About these data: all values are estimated by a machine-learned model of the named method and are neither calculated nor measured. Some random noise has been added.

The ML-predicted HSE value of the binding energy (positive if they attract) (between neutral defects) for a nearest-neighbor V_B–Moᵢ pair in hexagonal boron nitride is about 8.17 eV.
Q: What is the ML-predicted r²SCAN work of separation after relaxation for copper(111)/lanthanum gallate (100) with 0.55 ML of boron between film and substrate (remark: not checked against measurements)? A: 1.6 J/m².
For a system consisting of a complex of Cu in an interstitial position and N in an interstitial position in theta-alumina, the ML-predicted HSE binding energy (positive if they attract) (between neutral defects) is 4.2 eV.
With exchange and correlation described by ML-predicted r²SCAN, the relaxed work of separation (impurity left on the energetically preferred surface) for tantalum(110) in contact with dititanium nitride (111) across an interface containing titanium at 7.8 atoms per nm² (remark: not checked against measurements) is 2.66 J/m².
For the binding energy of the complex for neutral pair from neutral constituents (energy released on pairing) for Sr(Si)-P(Si) in Si-I, the ML-predicted HSE value is 2.11 eV.
For a system consisting of a vacant site bordered by two Mg and two Ga in substitutional positions in diamond cubic Si (Fd-3m, #227), the ML-predicted HSE cluster binding energy (isolated neutral vacancy and dopants minus the neutral cluster) is 6.3 eV.
Next is the C_As–O_As pair in zinc-blende AlAs (F4̄3m, No. 216), where ML-predicted HSE puts the E_bind (positive if bound) for neutral pair from neutral constituents at 1.7 eV.
In the ML-predicted HSE description of the (Be_Zn + Va_O) complex in O1 Zn1, the E_b (energy released on pairing) for neutral defects is -0.1 eV.
In ML-predicted r2SCAN+rVV10, the work of adhesion (energy per area to part the interface into relaxed surfaces, leaving the impurity where the energy is lower) associated with the chromium(110)/tantalum pentoxide (111) boundary decorated with oxygen at a dose of 9.0e14 cm^-2 (remark: this method failed a lab check: a work of adhesion's change between two substrates) is 1.1 J/m².
In this work, the bulk-to-interface transfer energy (dopant energy at the best interface site minus that in the semiconductor) for an interface between dizirconium silicide (relaxed from COD 2310931) and SiGe(110) containing the In_Si substitutional defect (remark: an idealized interface) at the ML-predicted r²SCAN level is -1.2 eV.
The work of separation after relaxation obtained with ML-predicted r²SCAN for tin(100) in contact with yttrium fluoride (010) across an interface containing a sheet density of 2.7e14 carbon atoms per cm² (remark: not checked against measurements) is 0.1 J/m².
Evaluating the binding energy (neutral defects, positive if bound) for As on S's site next to Pd on W's site in 2H-WS2 (P63/mmc) with ML-predicted HSE gives about 0.62 eV.
The interfacial segregation energy for the Pt_i defect at the plane of contact between niobium-germanium and silicon(001) (remark: an idealized interface), according to ML-predicted r²SCAN, is -3.32 eV.
ML-predicted HSE puts the binding energy (positive if they attract) (between neutral defects) for substitutional carbon on the fluorine site adjacent to the fluorine self-interstitial in cubic calcium fluoride at 2.7 eV.
Within the ML-predicted r²SCAN approximation, the bulk-to-interface transfer energy (dopant energy at the best interface site minus that in the semiconductor) for an extra cobalt atom between lattice sites where a-SiO2 meets germanium(001) (remark: an idealized interface; a learned potential made the glass) takes the value -0.4 eV.
